Estimated by a model fitted to DFT

Task: estimate the ML-estimated r2SCAN result for I migration by the vacancy mechanism in SiC (P63mc) (4H, on Si's site, paired with a vacancy of Si, charge 0).
Answer: rate-limiting migration barrier 4.36 eV

Task: estimate the ML-estimated HSE06 result for the F_N substitutional defect adjacent to an interstitial Li atom in α-GaN.
Answer: energy released by the reaction F_N(+2) + Li_i(+1) → F_N–Li_i(+3) -1.01 eV

Task: estimate the ML-estimated HSE06 result for the nearest-neighbour configuration of one Nb atom in place of a host Hf atom and one B atom in place of a host Hf atom in monoclinic HfO2 (P21/c).
Answer: equilibrium binding energy at the host's own trapped hole's level 0 eV

Task: estimate the ML-estimated HSE06 result for the Ga_Si-Se_O complex in α-quartz SiO2.
Answer: binding energy (positive if they attract) (Fermi level at the valence band's top) 4.37 eV